Neural-network predictions for materials that may not exist:

According to ML-r2SCAN meta-GGA, Ca2Mg3Fe2Ga (Cm) has a bulk resistivity times mean free path along the axis where the product is largest of 45.8 ×10⁻¹⁶ Ω m².

At the ML-r2SCAN meta-GGA level, YLa₃Al₂ intermetallic (P3̄m1, No. 164) shows a lightness in the CIE L*a*b* color space of 81.4.

At the ML-r2SCAN shifted to the HSE06 gap level, Rb₂ZnGe₂O₆ (C222₁, No. 20) shows a n∞ of 1.67.

According to ML-r2SCAN meta-GGA, Ti₄Hf₃ZrN₈ (titanium hafnium zirconium nitride) (R3̄, No. 148) has a total solar absorptance of an opaque surface of 20.7 %.

According to ML-r2SCAN meta-GGA, Li₄RuSi (lithium ruthenium silicide) (P4/nmm, No. 129) has a cohesive energy of 3.09 eV per atom.

According to ML-r2SCAN meta-GGA, RbHfCoSeS₂ (P1, No. 1) has a binding energy of the electron polaron of 51 meV.

At the ML-r2SCAN + spin-orbit coupling level, Sb4O8 (C2/c) shows a spin splitting ΔCB of 0.0 meV.

At the ML-r2SCAN meta-GGA level, ZrTaRu₂SbTe (P4̄m2, No. 115) shows a largest gap in the phonon spectrum of 0 cm⁻¹.

According to ML-HSE06 hybrid DFT, Cs₄MgTeO₆ (P2₁, No. 4) has a predicted SOC-corrected minimum direct gap of 3.94 eV.

At the ML-r2SCAN meta-GGA level, a (111)-oriented surface of InBP₂ (I4̄2d, No. 122) (from the bulk band edges) shows an electron affinity of 3.57 eV.

At the ML-r2SCAN meta-GGA level, Ga₂Ru₃Ge (gallium ruthenium germanide) (P6₃/mmc, No. 194) shows a bare intraband plasma frequency ħω_p of 4.47 eV.

At the ML-r2SCAN meta-GGA level, Ga2Cr3O12 (R-3) shows a cohesive energy of 4.80 eV per atom.